ML-r²SCAN, against HSE06's band edges predicts that an Y atom occupying a Li lattice site (Y_Li) in Li6NpO6 (space group R-3m) has a trap depth of the deepest defect level, relative to the nearest band edge of 1.4 eV.
ML-DFT-r2SCAN gives Dy2AlGe2 (space group P4/mbm) a second-order elastic constant C66 of 64 GPa.
ML-r²SCAN+U gives Nd3Ti4O12 (space group Pnma) a phonon contribution to the Helmholtz free energy (T = 600 K) of -47 meV atom⁻¹.
ML-DFT-r2SCAN predicts that Li4Ce3Ge4 (space group Cmmm) has a reflectance (λ = 650 nm) of 46 %.
ML-DFT-HSE06 predicts that C16H9NO2S (space group P-1) has an electronic dipole polarizability of 30 Å³ per formula unit.
ML-DFT-r2SCAN gives La2MgRu2 (space group Immm) (remark: probably metallic, and in good metals electrons carry most of the heat) a minimum lattice contribution to the thermal conductivity of 0.49 W/(m K).
ML-HSE06+D3 gives MgSnAsP (space group I212121) a predicted direct band gap of 1.8 eV.
ML-DFT-r2SCAN predicts that La2ScPd3Al4 (space group P-4m2) has a Debye velocity of 2.2 km s⁻¹.
ML-DFT-r2SCAN gives SbFe8 (space group I4/mmm) a solar absorptance of an opaque sample of 37 %.
ML-r²SCAN+rVV10 predicts that melt-quenched amorphous Si57O8H35 (ρ = 1.896 g/cm³) (remark: a learned potential made the glass) has a mean nearest-neighbour bond distance of 2.24 Å.
ML-DFT-r2SCAN predicts that Mg4Mn2Au5 (space group P2/m) has a bulk modulus of elasticity of 87 GPa.
ML-r²SCAN+U predicts that NiSb2O4 (space group P42/m) has a phonon contribution to the Helmholtz free energy (T = 200 K) of 44 meV atom⁻¹.
ML-r²SCAN + SOC predicts that YSbO3 (space group R3m) has a k-linear conduction-band spin-splitting coefficient of 0.125 eV Å.
ML-DFT-r2SCAN predicts that Eu2AsI (space group R-3m) has a largest site-resolved magnetic moment of 7 Bohr magnetons.
ML-r²SCAN+rVV10 gives Cs2TaNiSe4 (space group Fddd) an energy offset of the next same-spin conduction band of 0.0 eV.
ML-r²SCAN+rVV10 predicts that Cs2SbOBr5 (space group I4mm) has a density-of-states mass of conduction electrons of 0.5 m₀.